Sn2ZrRh in P63/mmc, (10-11) face / ML-r2SCAN / electron work function 4.18 eV
SnCu6Sc6Ge2 in P4/mbm, (100) face / ML-r2SCAN / electron work function 3.53 eV